Approximate values: calculated results with some random noise added.

The entry for cadmium selenide (0001) covered by lithium (remark: this method failed a lab check: a barrier's change between two contacts on one III–V crystal; this method failed a lab check: a barrier's change between two nitrides or other such compounds on Si or Ge) records the approximate r2SCAN with HSE06 band edges Schottky barrier to the conduction band as about -0.96 eV.
The approximate hybrid DFT (HSE06) value of the binding energy E_b (neutral defects, isolated defects minus complex) for a pair made of a B monovacancy and an As-on-B antisite (V_B–As_B) in cubic BAs is about 2.29 eV.
Note on a pair made of a C interstitial and Al at a substitutional site (C_i–Al_C) in C (Fd-3m, No. 227) (remark: the host may rearrange around Al_C–C_i(-3)): ε(-2/-3) − E_v with approximate DFT (r2SCAN) is 3.97 eV.
Applied to the palladium sulfide (001)/cubic lead titanate (100) heterointerface, approximate r2SCAN+rVV10 with HSE06 band edges gives the valence-band edge of the film above that of the substrate as 1.24 eV.
The table lists the approximate DFT (r2SCAN) barrier to migration along the (0 0 1) plane for Co_i diffusion in wurtzite BeO (P6_3mc, No. 186, q=+1, unpaired electrons: 2) as 1.2 eV.
With the approximate hybrid DFT (HSE06) functional, the binding energy E_b (Fermi level in the middle of the gap, isolated defects minus complex) for Si on Ga's site next to Sn on Ga's site in β-Ga2O3 (C2/m) works out to about -0.60 eV.
For Cu Σ5(310) GB + C_i (site 1) + S_Cu (loose site), approximate r2SCAN (Ansatz, relaxing) gives the ΔE_seg per defect as about -0.78 eV.
Modelling the phosphorus dopant occupying germanium site 6, surrounded by 7 Ti, 1 Ge and 1 Si, in the film of an a-Ti0.50(Si,Ge)0.50-on-Si0.5Ge0.5 contact (sample 4) with approximate HSE06 (VASP, unrelaxed), one finds that the bulk-to-site segregation energy is about -1.2 eV.
Using approximate DFT (r2SCAN), we find that the strongest segregation energy for As in Ag at 400 K is about -0.69 eV.
